Estimated by a model fitted to DFT

surrogate r2SCAN+rVV10 gives SnS2 (0001) (P-3m1) covered by SrGa4 (101) (I4/mmm) (remark: this method failed a lab check: work of separation) an interface separation energy of 0.98 J/m^2.